Machine-learning estimates for possibly hypothetical materials (not calculations):

Crystal; Theory; Result
film of P4/nmm CaHCl(001) on P4_2/mnm NiF2(100); ML-r²SCAN+rVV10 with HSE06 band edges; VBO (CaHCl − NiF2) 2.06 eV
Fm-3m BaF2(111) on I-42d CuInSe2(110); ML-r²SCAN+rVV10 with HSE06 band edges; VBO (BaF2 − CuInSe2) -4.77 eV
film of Pnma Ba3GeO(010) on I4_1/amd TaBO4(100); ML-r²SCAN+rVV10 with HSE06 band edges; VBO (Ba3GeO − TaBO4) 4.39 eV
film of P6_3/mmc CaIn2P2(10-10) on R-3m Bi2Te2Se(0001); ML-r²SCAN+rVV10 with HSE06 band edges; VBO (CaIn2P2 − Bi2Te2Se) 1.47 eV
film of I-42d MgGeP2(110) on P4_12_12 MgAs4(100); ML-r²SCAN+rVV10 with HSE06 band edges; VBO (MgGeP2 − MgAs4) -0.54 eV
film of Pnma GeS(100) on P2_1/m ZrSe3(001); ML-r²SCAN+rVV10 with HSE06 band edges; VBO (GeS − ZrSe3) 0.45 eV
Fm-3m Ar(110) on Fm-3m Mg2Ge(111); ML-r²SCAN+rVV10 with HSE06 band edges; VBO (Ar − Mg2Ge) -7.25 eV
R-3m CuAlO2(01-12) on F-43m InP(111)B; ML-r²SCAN+rVV10 with HSE06 band edges; VBO (CuAlO2 − InP) -0.98 eV
film of R-3m RbLuSe2(10-14) on Pna2_1 MgGeN2(010); ML-r²SCAN+rVV10 with HSE06 band edges; VBO (RbLuSe2 − MgGeN2) 1.17 eV
film of R-3m KYS2(10-14) on Pmn2_1 Te2SO7(110); ML-r²SCAN+rVV10 with HSE06 band edges; VBO (KYS2 − Te2SO7) 1.81 eV
R3m MoS2(0001) on P21/c La2Si2O7(011); ML-r²SCAN+rVV10 with HSE06 band edges; VBO (MoS2 − La2Si2O7) 0.20 eV
film of I-42d CuGaSe2(110) on P4_2/mnm SnO2(101); ML-r²SCAN+rVV10 with HSE06 band edges; VBO (CuGaSe2 − SnO2) 2.50 eV
film of P6_3/mmc InSe(0001) on Cmcm Ca3VN3(001); ML-r²SCAN+rVV10 with HSE06 band edges; VBO (InSe − Ca3VN3) -0.36 eV
film of F-43m AlP(110) on C2/c YNbO4(010); ML-r²SCAN+rVV10 with HSE06 band edges; VBO (AlP − YNbO4) 3.33 eV
film of I-42d AgInSe2(101) on Cm ScAl3N4(010) [wurtzite (11-20)]; ML-r²SCAN+rVV10 with HSE06 band edges; VBO (AgInSe2 − ScAl3N4) 1.27 eV
film of R-3c AlF3(11-20) on P6_3/mmc InGaO3(10-12), lattice match 3; ML-r²SCAN+rVV10 with HSE06 band edges; VBO (AlF3 − InGaO3) -2.94 eV
R-3c Ga2O3(0001) on Pnna GeAsSe(001); ML-r²SCAN+rVV10 with HSE06 band edges; VBO (Ga2O3 − GeAsSe) -0.75 eV
film of P3_221 SiO2(10-10) on Cmcm Ta3N5(001); ML-r²SCAN+rVV10 with HSE06 band edges; VBO (SiO2 − Ta3N5) -2.32 eV
film of Pnma LaLuO3(100) on Pnnm InS(010); ML-r²SCAN+rVV10 with HSE06 band edges; VBO (LaLuO3 − InS) -1.79 eV
film of P-6m2 InSe(0001) on R-3c Ga2O3(0001); ML-r²SCAN+rVV10 with HSE06 band edges; VBO (InSe − Ga2O3) 1.46 eV
film of F-43m BeSe(110) on I-42d AgGaTe2(110); ML-r²SCAN+rVV10 with HSE06 band edges; VBO (BeSe − AgGaTe2) -1.08 eV
film of P2_13 RuSi(110) on P4_2/mnm MnF2(100); ML-r²SCAN+rVV10 with HSE06 band edges; VBO (RuSi − MnF2) 2.17 eV
film of Fm-3m CaSe(100) on I4/mmm Ba2BeN2(001); ML-r²SCAN+rVV10 with HSE06 band edges; VBO (CaSe − Ba2BeN2) -0.70 eV
Fm-3m KBr(100) on C2/m Ga2O3(100); ML-r²SCAN+rVV10 with HSE06 band edges; VBO (KBr − Ga2O3) 0.89 eV